All values below are estimates from a machine-learned model of what the named method would give, not calculations or measurements. Some random noise has been added.

Result for tetragonal zirconia-type HfO2(001) coated with Ta(110), with 11.8 atoms of Mg per square nanometre at the boundary (remark: not checked against measurements), estimated r2SCAN level, separation energy per unit area (after relaxation, impurity kept on the side that minimizes the energy): 1.00 J/m2.
For a defect pair in quartz-type GeO2 with a single H atom replacing O next to an extra O atom between lattice sites, estimated HSE06 gives the complex binding energy (sum of the two neutral formation energies minus that of the neutral pair) as 4.2 eV.
[estimated HSE06] The neutral complex binding energy for the nearest-neighbour pair of Zn at an interstitial site and a single C interstitial in SiGe (F-43m) is 1.61 eV.
Next is the Sc/Ge(110) interface with the Fe_i defect (remark: an idealized interface), where estimated r2SCAN puts the solute segregation energy (energy with the dopant at its preferred interface site less that with it in the semiconductor) at -3.1 eV.
Property: binding energy; system: a defect pair in SiGe, ordered as zinc blende (the real alloy is random) with substitutional Ta on the Si site next to S occupying one Si site (remark: all defects neutral); estimated HSE06 value: 0.8 eV.
Note on Ge at a site normally held by Si at an interface site in the Mo3Si/Si(111) stack (remark: an idealized interface): dopant segregation energy (best interface site relative to the semiconductor interior, negative if the interface is preferred) with estimated r2SCAN is 0.10 eV.
Our estimated r2SCAN estimate of the interfacial segregation energy (energy at the preferred interface site, taking the semiconductor interior as zero) for the Y2Au/Si(001) heterointerface hosting the P_Si substitutional defect (remark: an idealized interface) is about -1.50 eV.
For the Cr_i defect in the interfacial region of YSb (rock salt)/Si(001) (remark: an idealized interface), the best-site segregation energy (interface minus semiconductor interior) expected from estimated r2SCAN is -1.9 eV.
Going by estimated r2SCAN+rVV10, the separation energy per unit area (after relaxation, impurity kept on the side that minimizes the energy) for RuAl(110) deposited over 2.4 atoms of N per square nanometre on CaF2(110) (fluorite structure) (remark: this method failed a lab check: a work of adhesion's change between two substrates) should be about 0.5 J/m².
Density functional theory with estimated HSE06 puts the trap binding energy (last interstitial only, all species neutral, positive if trapped) for the defect in Si (Fd-3m) made by adding interstitial F to a vacant site bordered by three S in substitutional positions at 2.9 eV.
The estimated HSE06 value of the pair binding energy for a complex of the V_Zn defect and Co at a site normally held by Zn at nearest-neighbour separation in zinc-blende ZnS (remark: all defects neutral) is about 2.91 eV.
Question: For an interstitial Zr atom and an interstitial vanadium atom on neighbouring sites in rutile SnO2, what is the association energy (energy released on pairing, with all species neutral) in estimated HSE06? Answer: -0.22 eV.
